Estimated by a model fitted to DFT

1. molybdenite (MoS$_2$) in P6$_3$/mmc, no. 194, C–Li complex (C$_{\mathrm{S}}$–Li$_{\mathrm{i}}$): ML-hybrid DFT (HSE06) complex binding energy (energy cost of separating the pair) for C$_{\mathrm{S}}^{0}$ + Li$_{\mathrm{i}}^{+}$ ⇌ (C$_{\mathrm{S}}$–Li$_{\mathrm{i}}$)$^{+}$ 0.37 eV
2. m-ZrO$_2$, Cl–K complex (Cl$_{\mathrm{O}}$–K$_{\mathrm{i}}$): estimated hybrid DFT (HSE06) complex binding energy (energy cost of separating the pair) for neutral defects 0.56 eV
3. ceria (CeO$_2$) in Fm$\bar{3}$m, no. 225, Sr–N complex (Sr$_{\mathrm{Ce}}$–N$_{\mathrm{i}}$): ML-estimated hybrid DFT (HSE06) complex binding energy (energy cost of separating the pair) for neutral defects 3.29 eV
4. beta-Si$_3$N$_4$, P–Fe complex (P$_{\mathrm{Si}}$–Fe$_{\mathrm{i}}$): surrogate hybrid DFT (HSE06) complex binding energy (energy cost of separating the pair) for P$_{\mathrm{Si}}^{-}$ + Fe$_{\mathrm{i}}^{0}$ ⇌ (P$_{\mathrm{Si}}$–Fe$_{\mathrm{i}}$)$^{-}$ 1.73 eV
5. rock-salt MgO, Lu–Ti complex (Lu$_{\mathrm{Mg}}$–Ti$_{\mathrm{Mg}}$): ML-estimated hybrid DFT (HSE06) complex binding energy (energy cost of separating the pair) for Lu$_{\mathrm{Mg}}^{+}$ + Ti$_{\mathrm{Mg}}^{0}$ ⇌ (Lu$_{\mathrm{Mg}}$–Ti$_{\mathrm{Mg}}$)$^{+}$ 0.22 eV
6. alpha-GaN, Fe–Ga complex (Fe$_{\mathrm{i}}$–Ga$_{\mathrm{i}}$): ML-predicted hybrid DFT (HSE06) complex binding energy (energy cost of separating the pair) for neutral defects 0.96 eV
7. beta-SiC, Sc–Sn complex (Sc$_{\mathrm{Si}}$–Sn$_{\mathrm{Si}}$): ML-estimated hybrid DFT (HSE06) complex binding energy (energy cost of separating the pair) for Sc$_{\mathrm{Si}}^{-}$ + Sn$_{\mathrm{Si}}^{0}$ ⇌ (Sc$_{\mathrm{Si}}$–Sn$_{\mathrm{Si}}$)$^{-}$ -0.1 eV
8. alpha-SnO in P4/nmm, Br on O's site next to Cu on Sn's site: ML-predicted hybrid DFT (HSE06) complex binding energy (energy cost of separating the pair) for Br$_{\mathrm{O}}^{+}$ + Cu$_{\mathrm{Sn}}^{-}$ ⇌ (Br$_{\mathrm{O}}$–Cu$_{\mathrm{Sn}}$)$^{0}$ 0.73 eV
9. alpha-Al$_2$O$_3$, Be–Li complex (Be$_{\mathrm{Al}}$–Li$_{\mathrm{Al}}$): surrogate hybrid DFT (HSE06) complex binding energy (energy cost of separating the pair) for neutral defects 0.93 eV
10. rutile (TiO$_2$), Nb–Ni complex (Nb$_{\mathrm{Ti}}$–Ni$_{\mathrm{Ti}}$): surrogate hybrid DFT (HSE06) complex binding energy (energy cost of separating the pair) for Nb$_{\mathrm{Ti}}^{+}$ + Ni$_{\mathrm{Ti}}^{0}$ ⇌ (Nb$_{\mathrm{Ti}}$–Ni$_{\mathrm{Ti}}$)$^{+}$ 0.04 eV
11. quartz (SiO$_2$) in P3$_2$21, no. 154, complex of a P dopant on a Si site and the vanadium interstitial: ML-predicted hybrid DFT (HSE06) complex binding energy (energy cost of separating the pair) for P$_{\mathrm{Si}}^{-}$ + vanadium$_{\mathrm{i}}^{-}$ ⇌ (P$_{\mathrm{Si}}$–vanadium$_{\mathrm{i}}$)$^{2-}$ 0.78 eV
12. ZnTe in F$\bar{4}$3m, no. 216, S–vacancy complex (S$_{\mathrm{Te}}$–Vac$_{\mathrm{Te}}$): ML-predicted hybrid DFT (HSE06) complex binding energy (energy cost of separating the pair) for E$_F$ = E$_v$ + E$_g$/2 0.24 eV
13. zincite (ZnO), Ag–P complex (Ag$_{\mathrm{Zn}}$–P$_{\mathrm{Zn}}$): ML-hybrid DFT (HSE06) complex binding energy (energy cost of separating the pair) for Ag$_{\mathrm{Zn}}^{-}$ + P$_{\mathrm{Zn}}^{+}$ ⇌ (Ag$_{\mathrm{Zn}}$–P$_{\mathrm{Zn}}$)$^{0}$ 0.87 eV
14. zinc-blende ZnSe in F-43m, Zr on Zn's site next to interstitial Cl: estimated hybrid DFT (HSE06) complex binding energy (energy cost of separating the pair) for Zr$_{\mathrm{Zn}}^{2+}$ + Cl$_{\mathrm{i}}^{-}$ ⇌ (Zr$_{\mathrm{Zn}}$–Cl$_{\mathrm{i}}$)$^{+}$ 1.08 eV
15. ZrSiO4 in I41/amd, Ca on Zr's site next to Y on Zr's site: ML-predicted hybrid DFT (HSE06) complex binding energy (energy cost of separating the pair) for neutral defects 0.51 eV
16. InGaZnO$_4$ in P2/m, no. 10, Al–Cd complex (Al$_{\mathrm{In}}$–Cd$_{\mathrm{Ga}}$), an ordered alloy: ML-predicted hybrid DFT (HSE06) complex binding energy (energy cost of separating the pair) for Al$_{\mathrm{In}}^{0}$ + Cd$_{\mathrm{Ga}}^{0}$ ⇌ (Al$_{\mathrm{In}}$–Cd$_{\mathrm{Ga}}$)$^{0}$ 0.25 eV
17. monoclinic HfO$_2$, F–Cu complex (F$_{\mathrm{O}}$–Cu$_{\mathrm{i}}$): ML-hybrid DFT (HSE06) complex binding energy (energy cost of separating the pair) for n-type limit, E$_F$ = E$_c$ 1.06 eV
18. β-Ga$_2$O$_3$, Ga–Ga complex (Ga$_{\mathrm{i}}$–Ga$_{\mathrm{i}}$): ML-hybrid DFT (HSE06) complex binding energy (energy cost of separating the pair) for Ga$_{\mathrm{i}}^{+}$ + Ga$_{\mathrm{i}}^{+}$ ⇌ (Ga$_{\mathrm{i}}$–Ga$_{\mathrm{i}}$)$^{2+}$ 0.38 eV
19. diamond (C), Cu–S complex (Cu$_{\mathrm{C}}$–S$_{\mathrm{C}}$): surrogate hybrid DFT (HSE06) complex binding energy (energy cost of separating the pair) for Cu$_{\mathrm{C}}^{2-}$ + S$_{\mathrm{C}}^{+}$ ⇌ (Cu$_{\mathrm{C}}$–S$_{\mathrm{C}}$)$^{-}$ 5.34 eV
20. zinc-blende GaAs, Li–Lu complex (Li$_{\mathrm{Ga}}$–Lu$_{\mathrm{Ga}}$): ML-predicted hybrid DFT (HSE06) complex binding energy (energy cost of separating the pair) for neutral defects 0.22 eV
21. c-Si, P–Ni complex (P$_{\mathrm{Si}}$–Ni$_{\mathrm{i}}$): ML-hybrid DFT (HSE06) complex binding energy (energy cost of separating the pair) for neutral defects -0.07 eV
22. wurtzite AlN in P63mc, As on N's site next to Sc on Al's site: ML-predicted hybrid DFT (HSE06) complex binding energy (energy cost of separating the pair) for neutral defects -0.05 eV
23. hexagonal La2O3 in P-3m1, Mg on La's site next to interstitial H: ML-predicted hybrid DFT (HSE06) complex binding energy (energy cost of separating the pair) for E$_F$ = E$_v$ + E$_g$/2 0.65 eV
24. c-BN, As–Be complex (As$_{\mathrm{B}}$–Be$_{\mathrm{B}}$): estimated hybrid DFT (HSE06) complex binding energy (energy cost of separating the pair) for E$_F$ = E$_v$ + E$_g$/2 1.46 eV
25. rhombohedral LaAlO$_3$, Ca–F complex (Ca$_{\mathrm{La}}$–F$_{\mathrm{i}}$): ML-estimated hybrid DFT (HSE06) complex binding energy (energy cost of separating the pair) for Ca$_{\mathrm{La}}^{-}$ + F$_{\mathrm{i}}^{+}$ ⇌ (Ca$_{\mathrm{La}}$–F$_{\mathrm{i}}$)$^{0}$ 0.75 eV